Approximate values from a learned model for real and hypothetical materials

compound  space group  case  theory  remark  result
melt-quenched amorphous AlSiOx (Al:Si = 95:5)  -  -  ML-r2SCAN+rVV10  a learned potential made the glass  energy of formation from the elements -3.21 eV atom⁻¹
ordered Cd0.875Zn0.125Te  F-43m, cubic  Na_i  an ML model of the study of a defect (r2SCAN+rVV10, against HSE06's band edges)  further charges may be stable  defect formation energy E_f (EF at midgap, most favorable chemical potentials) 0.21 eV
InAs(110)–Mo3P interface  -  -  ML-r2SCAN with HSE06 band edges  this method failed a lab check  Schottky barrier Φn -0.44 eV
melt-quenched amorphous Ga–As–Sb–Se (15 at.% Ga, 8 at.% As, 29 at.% Sb and 48 at.% Se)  -  -  an ML model of a learned potential  -  ρ_mass 5.20 g/cm³
NiMnTe3  R-3  -  ML-HSE  -  predicted energy band gap 0.00 eV
La2OCl4  P212121, orthorhombic  (011) surface plane, from the bulk band edges  ML-r²SCAN  -  IP 7.45 eV
CsGaCr4O8  F-43m, cubic  -  ML-r2SCAN+U  -  hole effective mass mp* 8.0 m_0
CuTaS3F  P-1  -  ML-r2SCAN and HSE06  -  static εr 11.0
Zn2VN4  I41/amd, tetragonal  diffusion of interstitial nitrogen, ion charge: -2, path: the easiest  ML-r2SCAN+U on a learned potential's paths  -  E_mig 0.91 eV
melt-quenched amorphous Si-Mg-Sr-O-N (cation ratio Si:Mg:Sr = 39:37:24, N/(N+O) = 0.37)  -  -  ML-HSE  a learned potential made the glass  predicted band gap including tail states 3.56 eV
amorphous Ge46Se51Te3  -  -  ML-r2SCAN+rVV10  a learned potential made the glass  elastic modulus (E) 26.5 GPa
Hf3AlC4  P2/c, monoclinic  (11-1) surface plane  ML-r²SCAN  -  surface energy γ 1.70 J/m2
CoRhGe2  C2/m  -  ML-r²SCAN  -  predicted energy band gap 0.00 eV
Pd8Ni3  C2/m, monoclinic  -  ML-r²SCAN  -  enthalpy of formation 0.00 eV atom⁻¹
C12H18MnO14S2  P-1, triclinic  -  ML-r2SCAN+U  -  hole effective mass mp* 11.5 m_0
Ba2As7Br  P21/m  -  ML-G0W0 with spin-orbit coupling  -  predicted energy band gap 1.97 eV
TiNbN3  P21/c, monoclinic  -  ML-HSE  -  predicted energy band gap 1.42 eV
Zn(0001)–HfO2(−111) (baddeleyite type) interface  -  -  ML-r2SCAN+rVV10 with HSE06 band edges  -  Schottky barrier Φn 1.61 eV
TaCo2  Fd-3m, cubic  neutral Vac_Co, cobalt-rich environment  ML-r²SCAN  -  E_f 2.32 eV
Cu(100) [Fm-3m]/CaCO3(0001) [R-3c] junction  -  -  ML-r2SCAN+rVV10  this method failed a lab check  work of separation 0.59 J/m2
MgV3O4  I4/mmm, tetragonal  -  ML-r2SCAN+U  -  predicted energy band gap 2.10 eV
PrAg2Ta3  P6/mmm, hexagonal  -  ML-r²SCAN  -  electrical resistivity at 300 K 48 μΩ-cm
Ag8Zn4Bi  I4/mmm, tetragonal  (001) surface plane  ML-r²SCAN  -  DFT-r2SCAN adsorption energy of atomic sulfur -0.72 eV
YTm2Sb2AsO12  Cc  -  ML-r²SCAN  without LO-TO splitting  highest Γ-point phonon frequency 786 cm⁻¹